Machine-learning estimates, not calculations

{"compound": "Pt(111) on ScPO4(100) (zircon structure)", "method": "surrogate r2SCAN+rVV10", "remark": "this method failed a lab check: a work of adhesion's change between two substrates", "work of separation [J/m²]": 0.7}
{"compound": "Pm-3m ZrIr3(111) on P4/nmm LaOF(001)", "method": "surrogate r2SCAN+rVV10", "remark": "this method failed a lab check: work of separation", "work of separation [J/m²]": 1.3}
{"compound": "orthorhombic Pd7Se4 (110)/antifluorite Be2C (111)", "method": "surrogate r2SCAN+rVV10", "remark": "this method failed a lab check: work of separation", "work of separation [J/m²]": 1.6}
{"compound": "Fm-3m NdSb(100) on Fm-3m Co(111)", "method": "surrogate r2SCAN+rVV10", "work of separation [J/m²]": 2.3}
{"compound": "tetragonal AgTcO4 (001)/scheelite-type CaZnF4 (001)", "method": "surrogate r2SCAN+rVV10", "work of separation [J/m²]": 0.8}
{"compound": "hexagonal WC (10-10)/cubic Ba2MgWO6 (110)", "method": "surrogate r2SCAN+rVV10", "remark": "this method failed a lab check: work of separation", "work of separation [J/m²]": 1.6}
{"compound": "hexagonal Pr (0001)/cubic LaAlO3 (110)", "method": "surrogate r2SCAN+rVV10", "remark": "this method failed a lab check: work of separation", "work of separation [J/m²]": 1.5}
{"compound": "scheelite-type SrZnF4 (001)/orthorhombic Rh2O3 (100)", "method": "surrogate r2SCAN+rVV10", "work of separation [J/m²]": 1.7}
{"compound": "Pb (111) coating on B-terminated Ta2B (001)", "method": "surrogate r2SCAN+rVV10", "remark": "this method has passed no lab check, and failed one on pairs that react", "work of separation [J/m²]": 1.8}
{"compound": "cubic PbTe (110)/tetragonal SnO2 (110)", "method": "surrogate r2SCAN+rVV10", "work of separation [J/m²]": 1}
{"compound": "tetragonal FeNi (001)/orthorhombic SrHfO3 (010)", "method": "surrogate r2SCAN+rVV10", "remark": "this method failed a lab check: work of separation", "work of separation [J/m²]": 2.2}
{"compound": "marcasite-type CuSe2 (010)/ferroelectric orthorhombic ZrO2 (100)", "method": "surrogate r2SCAN+rVV10", "remark": "this method failed a lab check: work of separation", "work of separation [J/m²]": 0.4}
{"compound": "orthorhombic AlTaO4 (010)/cubic ScPdSb (110)", "method": "surrogate r2SCAN+rVV10", "work of separation [J/m²]": 1.2}
{"compound": "R-3m CsICl2(11-20) on F-43m SiGe(110)", "method": "surrogate r2SCAN+rVV10", "work of separation [J/m²]": 0.6}
{"compound": "hexagonal Zr (10-10)/tetragonal ZrO2 (001)", "method": "surrogate r2SCAN+rVV10", "remark": "this method failed a lab check: work of separation", "work of separation [J/m²]": 2.5}
{"compound": "hexagonal Co (0001)/orthorhombic CsS (010)", "method": "surrogate r2SCAN+rVV10", "remark": "this method failed a lab check: work of separation", "work of separation [J/m²]": 1}
{"compound": "orthorhombic K2Se3 (100)/tetragonal CdSnAs2 (110)", "method": "surrogate r2SCAN+rVV10", "work of separation [J/m²]": 0.6}
{"compound": "bcc Ra (110)/cubic ZrMo2 (100)", "method": "surrogate r2SCAN+rVV10", "work of separation [J/m²]": 1.8}
{"compound": "tetragonal MoO2 (101)/CaCu5-type YCo5 (0001)", "method": "surrogate r2SCAN+rVV10", "work of separation [J/m²]": 2.5}
{"compound": "tetragonal Nb21S8 (110)/hexagonal Hf3Al3C5 (0001)", "method": "surrogate r2SCAN+rVV10", "work of separation [J/m²]": 3.5}
{"compound": "cubic SrTiO3 (110)/defect chalcopyrite ZnIn2Se4 (100)", "method": "surrogate r2SCAN+rVV10", "work of separation [J/m²]": 0.3}
{"compound": "antiperovskite Sr3BiN (110)/cubic Cs2PtCl6 (110)", "method": "surrogate r2SCAN+rVV10", "work of separation [J/m²]": 1.2}
{"compound": "cubic TaN (100)/trigonal Nd2O2Se (0001)", "method": "surrogate r2SCAN+rVV10", "remark": "this method failed a lab check: work of separation", "work of separation [J/m²]": 1.4}
{"compound": "cubic Co2MnSi (111)/rhombohedral KPrTe2 (0001)", "method": "surrogate r2SCAN+rVV10", "remark": "this method failed a lab check: work of separation", "work of separation [J/m²]": 0.6}
{"compound": "SiC (100) [F-43m]/cubic CsF (100)", "method": "surrogate r2SCAN+rVV10", "work of separation [J/m²]": 0.5}
{"compound": "pyrochlore Bi2Ir2O7 (111)/rhombohedral Sr2NI (0001)", "method": "surrogate r2SCAN+rVV10", "remark": "this method failed a lab check: work of separation", "work of separation [J/m²]": 0.3}
{"compound": "orthorhombic IrGe (001)/rhombohedral Ni3C (11-23)", "method": "surrogate r2SCAN+rVV10", "work of separation [J/m²]": 3.3}
{"compound": "cubic ZrO2 (110)/trigonal Rb2PtC2 (11-20)", "method": "surrogate r2SCAN+rVV10", "work of separation [J/m²]": 0.9}
{"compound": "I4/mcm Cr5B3(112) on I4/mcm Mo5Ge3(110)", "method": "surrogate r2SCAN+rVV10", "work of separation [J/m²]": 4.8}
{"compound": "β-Ta2N (11-2-1)/monoclinic SrAl4O7 (100)", "method": "surrogate r2SCAN+rVV10", "remark": "this method failed a lab check: work of separation", "work of separation [J/m²]": 1.2}
{"compound": "rhombohedral RbSmO2 (10-11)/half-Heusler VFeSb (110)", "method": "surrogate r2SCAN+rVV10", "work of separation [J/m²]": 0.9}
{"compound": "cubic SrPd2 (110)/zinc-blende BeTe (100)", "method": "surrogate r2SCAN+rVV10", "remark": "this method failed a lab check: work of separation", "work of separation [J/m²]": 1.7}